Values estimated by a neural network for real and hypothetical materials

compound & symmetry & theory & compression modulus [GPa] \\
\hline
GaAuO4 & Cmmm & ML-r²SCAN & 197 \\
hexagonal ordered PrZr₀.₅Ti₂.₅Zn₄Sn & P6̄m2 & ML-r²SCAN & 94 \\
monoclinic CuInBaS₁₀ & C2/c & ML-r2SCAN+rVV10 & 28.1 \\
Hf2MnVO8 & P63 & ML-r2SCAN+U & 192 \\
orthorhombic BiBa₂As₂ & Cmmm & ML-r2SCAN+rVV10 & 39.1 \\
tetragonal Mo₃Ni₂Ta₆La₂C₈ & P4mm & ML-r²SCAN & 215 \\
cubic MgRuZrSi & F4̄3m & ML-GGA-PBEsol & 154 \\
rhombohedral Al₈LaSr₃ & R3m & ML-r²SCAN & 56 \\